Learned estimates of DFT results (not simulated directly):

The (101̄4) face of As8 Se9 [R3̄m] was studied in ML-r²SCAN+rVV10, where its surface energy σ equals 0.3 J/m^2.

Within ML-r2SCAN, the (112̄0) face of Cl1 H1 N1 Pr1 [P6₃mc] is found to have a surface energy σ of 0.7 J/m^2.

Within ML-r²SCAN+rVV10, the (201̄) face of Pa1 Rb3 S6 Sn2 [C2/m] is found to have a surface energy σ of 0.3 J/m^2.

Within ML-r²SCAN+rVV10, the (001) face of Ca1 Fe1 O8 Sn4 [Amm2] is found to have a surface energy σ of 0.6 J/m^2.

Within ML-r2SCAN, the (011) surface of Sr16PdSn7O32 [P-1] is found to have a surface energy σ of 1.1 J/m^2.

Within ML-r2SCAN, the (101̄0) face of Co1 Ga2 [P6₃/mmc] is found to have a surface energy σ of 1.3 J/m^2.

Within ML-r²SCAN+rVV10, the (100) face of Al2 N4 Sr3 [Pnna] is found to have a surface energy σ of 1.2 J/m^2.

Within ML-r²SCAN+U, the (0001) surface of Nd2O3 [R-3c] is found to have a surface energy σ of 1.3 J/m^2.

The (111̄) face of As2 Ba1 O5 Zn1 [P1̄] was studied in ML-r2SCAN, where its surface energy σ equals 0.3 J/m^2.

The (100) face of ordered Mn₂In₀.₅Ga₀.₅Ni₂Se₈ [F4̄3m] was studied in ML-r2SCAN, where its surface energy σ equals 0.3 J/m^2.

Within ML-r2SCAN, the (22-1) surface of MgPbO3 [C2/c] is found to have a surface energy σ of 1.0 J/m^2.

The (130) face of ordered Cs₂In₀.₅Ga₀.₅Te₂ [I222] was studied in ML-r2SCAN, where its surface energy σ equals 0.1 J/m^2.